Estimates for ideal, clean interfaces

{"compound": "Rh₂S₃(100) (Pbcn) with a SrS(100) (Fm3̄m) overlayer", "method": "surrogate r²SCAN+rVV10", "ideal work of separation (W_sep) [J/m^2]": 1.1}
{"compound": "Zn₃Mo₂O₉(001) (P2₁/m) with a Cu(110) (Fm3̄m) overlayer", "method": "surrogate r²SCAN+rVV10", "remark": "this method failed a lab check: work of separation", "ideal work of separation (W_sep) [J/m^2]": 1.2}
{"compound": "Pm-3n Nb3Sn(100) on I4/mmm Pt2Si(100)", "method": "surrogate r²SCAN+rVV10", "ideal work of separation (W_sep) [J/m^2]": 3.8}
{"compound": "Fm-3m CaO(100) on I23 Bi12SiO20(100)", "method": "surrogate r²SCAN+rVV10", "ideal work of separation (W_sep) [J/m^2]": 0.8}
{"compound": "Pnnm PtGe2(010) on P63/mmc BN(0001)", "method": "surrogate r²SCAN+rVV10", "remark": "this method failed a lab check: work of separation", "ideal work of separation (W_sep) [J/m^2]": 0.3}
{"compound": "Ta-terminated TaN(0001) (tungsten carbide structure) with a Sr(111) overlayer", "method": "surrogate r²SCAN+rVV10", "remark": "this method has passed no lab check, and failed one on pairs that react", "separation work [J/m^2]": 2.3}
{"compound": "Fm-3m LaSe(100) on I-42m Ag2ZnSnS4(001)", "method": "surrogate r²SCAN+rVV10", "remark": "this method failed a lab check: work of separation", "ideal work of separation (W_sep) [J/m^2]": 1.5}
{"compound": "Fd-3m ScNi2(100) on Fm-3m Au(111)", "method": "surrogate r²SCAN+rVV10", "ideal work of separation (W_sep) [J/m^2]": 3.3}
{"compound": "Cmc21 WP2(021) on R-3m Ca2PI(10-14)", "method": "surrogate r²SCAN+rVV10", "remark": "this method failed a lab check: work of separation", "ideal work of separation (W_sep) [J/m^2]": 0.9}
{"compound": "Al₂TiO₅(010) (Cmcm) with a MgV₂O₆(001) (C2/m) overlayer", "method": "surrogate r²SCAN+rVV10", "ideal work of separation (W_sep) [J/m^2]": 1.2}
{"compound": "CaCd₂As₂(0001) (P3̄m1) with a BaMg₂As₂(0001) (P3̄m1) overlayer", "method": "surrogate r²SCAN+rVV10", "ideal work of separation (W_sep) [J/m^2]": 1.5}
{"compound": "P21/c SrBiO3(010) on I4/mcm SrS2(112)", "method": "surrogate r²SCAN+rVV10", "ideal work of separation (W_sep) [J/m^2]": 1.4}